Cr(110) on TaSi2(10−11) (C40 structure); ML-r2SCAN+rVV10 (remark: this method failed a lab check); equilibrium contact angle 75 degrees
K(110)/C49-structured TiSi2(111) stack; ML-r2SCAN+rVV10 (remark: this method failed a lab check); equilibrium contact angle 0 degrees